Values estimated by a neural network.

We ran ML-r2SCAN with HSE06 band edges on copper at the cadmium position (Cu_{Cd}) in cubic Na₆CdF₈ in Fm-3m (in the growth limit that most favours this defect) (remark: further charges may be stable) and found that its formation energy with the Fermi level at midgap is 0.11 eV.
When silicon at the aluminum position (Si_{Al}) in trigonal AlB₂O₄F in P3₂ (in the growth limit that most favours this defect) is calculated with ML-r2SCAN with HSE06 band edges (remark: further charges may be stable), the formation energy with the Fermi level at midgap is 0.87 eV.
When N on Se's site in YCuTeSe in P21/c (in the growth that favours it most) is calculated with ML-r2SCAN with HSE06 band edges (remark: further charges may be stable), the formation energy with the Fermi level at midgap is 1.89 eV.
When Ag on Ga's site in BaInGaF6 in P3m1 (in the growth that favours it most) is calculated with ML-r2SCAN with HSE06 band edges (remark: further charges may be stable), the formation energy with the Fermi level at midgap is 0.57 eV.
When niobium at the zirconium position (Nb_{Zr}) in orthorhombic Zr₂WO₄(AsO₄)₂ in Pbcn (in the growth limit that most favours this defect) is calculated with ML-r2SCAN with HSE06 band edges (remark: further charges may be stable), the formation energy with the Fermi level at midgap is 0.98 eV.
When iodine at the selenium position (I_{Se}) in cubic LiCuSe in F-43m (in the growth limit that most favours this defect) is calculated with ML-r2SCAN+rVV10 with HSE06 band edges (remark: further charges may be stable), the formation energy with the Fermi level at midgap is 1.78 eV.
When interstitial Cu in YSc3O6 in P21/m is calculated with an ML model of the study of a defect (r2SCAN, against HSE06's band edges) (remark: further charges may be stable), the defect formation energy at mid-gap under the most favorable growth conditions is 2.53 eV.
When strontium at the potassium position (Sr_{K}) in trigonal K₂GeF₆ (in the growth limit that most favours this defect) is calculated with ML-r2SCAN with HSE06 band edges (remark: further charges may be stable), the formation energy with the Fermi level at midgap is -0.84 eV.
We ran ML-r2SCAN with HSE06 band edges on Y on Nb's site in LaNbO4 in I41/a (in the growth that favours it most) (remark: further charges may be stable) and found that its formation energy with the Fermi level at midgap is -0.17 eV.
We ran ML-r2SCAN with HSE06 band edges on magnesium at the copper position (Mg_{Cu}) in tetragonal Cu₂CdGeSe₄ in I-42m (in the growth limit that most favours this defect) (remark: further charges may be stable) and found that its formation energy with the Fermi level at midgap is 0.37 eV.
We ran ML-r2SCAN+rVV10 with HSE06 band edges on carbon at the sulfur position (C_{S}) in tetragonal Ga₂SiS₅ in P4₂/m (in the growth limit that most favours this defect) (remark: further charges may be stable) and found that its formation energy with the Fermi level at midgap is 3.27 eV.
When a missing bromine atom (V_{Br}) in monoclinic C₁₂H₁₃BrO₃ in P2₁ (in the growth limit that most favours this defect) is calculated with ML-r2SCAN with HSE06 band edges (remark: further charges may be stable), the formation energy with the Fermi level at midgap is 1.68 eV.